According to ML-r2SCAN, monoclinic Bi2 O10 Sn5 (Cc) has a polaron mass for electrons of 2.63 m₀.

At the ML-r2SCAN level, orthorhombic ordered Na₁.₅Rb₀.₅O (Pnma) shows a polaron mass for electrons of 0.65 m₀.

According to ML-r2SCAN, SrYCuS3 (Cmcm) has a polaron mass for electrons of 0.98 m₀.

At the ML-r2SCAN level, NaAlSnSe4 (Pca21) shows a polaron mass for electrons of 0.80 m₀.